Surrogate-model predictions for materials that may not exist (not first-principles results).

[an ML model of the study of a defect (r²SCAN, against HSE06's band edges, with one trapped carrier's self-interaction removed)] Ca2MgO3 (space group P-3m1), Cu on Mg's site (remark: further charges may be stable): energy of formation of the defect with the Fermi energy at the gap centre, in the growth limit that favours it = 0.5 eV
[an ML model of the study of a defect (r²SCAN, against HSE06's band edges)] LaBiO3 (space group R3c), interstitial H (remark: further charges may be stable): energy of formation of the defect with the Fermi energy at the gap centre, in the growth limit that favours it = 0.6 eV
[an ML model of the study of a defect (r²SCAN, against HSE06's band edges)] PtMg2O4 (space group I-42d, no. 122), V(O) center (remark: further charges may be stable): energy of formation of the defect with the Fermi energy at the gap centre, in the growth limit that favours it = 2.4 eV
[ML-r²SCAN with HSE06 band edges] Ga4Cd2SiP4S4 (space group P-4, no. 81), S(P) center, in the growth regime where the defect forms most readily (remark: further charges may be stable): formation energy ΔE_f with the Fermi level at the center of the bandgap = 0.4 eV